Task: estimate the ML-r2SCAN+rVV10 result for Fm-3m LaS(100) on P63/mmc AuSn(10-10) (remark: this method failed a lab check).
Answer: work of separation W_sep 1.39 J/m^2

Task: estimate the ML-r2SCAN+rVV10 result for cubic TiNiSn (110) with a body-centered cubic Na (111) overlayer (remark: this method failed a lab check).
Answer: work of separation W_sep 1.22 J/m^2

Task: estimate the ML-r2SCAN+rVV10 result for chalcopyrite CaGeN2 (100) with an orthorhombic La3TaO7 (001) overlayer (remark: this method failed a lab check).
Answer: work of separation W_sep 2.21 J/m^2

Task: estimate the ML-r2SCAN+rVV10 result for F-43m ZnS(110) on Fm-3m PbSe(110), fit 3 (remark: this method failed a lab check).
Answer: work of separation W_sep 0.39 J/m^2

Q: What does ML-r2SCAN+rVV10 give for rhombohedral RbDyS2 (0001) with a hexagonal AuSn (10-11) overlayer (remark: this method failed a lab check)?
A: The work of separation W_sep is 0.42 J/m^2.

Q: What does ML-r2SCAN+rVV10 give for tetragonal Sr3Ti2O7 (001) with a cubic SrTiO3 (110) overlayer (remark: this method failed a lab check)?
A: The work of separation W_sep is 0.84 J/m^2.

Q: What does ML-r2SCAN+rVV10 give for SnSe (010) (Cmcm) with a hexagonal CdS (0001)A overlayer (remark: this method failed a lab check)?
A: The work of separation W_sep is 0.50 J/m^2.

Task: estimate the ML-r2SCAN+rVV10 result for TiSi2 (111) (Fddd) with a hexagonal Hf (0001) overlayer (remark: this method failed a lab check).
Answer: work of separation W_sep 3.79 J/m^2

Task: estimate the ML-r2SCAN+rVV10 result for hexagonal Al5C3N (0001) with a tetragonal InGaP2 (100) [zincblende (110)] overlayer (remark: this method failed a lab check).
Answer: work of separation W_sep 0.53 J/m^2

Task: estimate the ML-r2SCAN+rVV10 result for I41md NbP(101) on Pbam Ca2SnO4(010) (remark: this method failed a lab check).
Answer: work of separation W_sep 2.38 J/m^2

Q: What does ML-r2SCAN+rVV10 give for orthorhombic Li2PdO2 (001) with a tetragonal Cu2S (100) overlayer (remark: this method failed a lab check)?
A: The work of separation W_sep is 0.58 J/m^2.

Q: What does ML-r2SCAN+rVV10 give for orthorhombic PdP2O6 (010) with a trigonal HfTe2 (0001) overlayer (remark: this method failed a lab check)?
A: The work of separation W_sep is 0.28 J/m^2.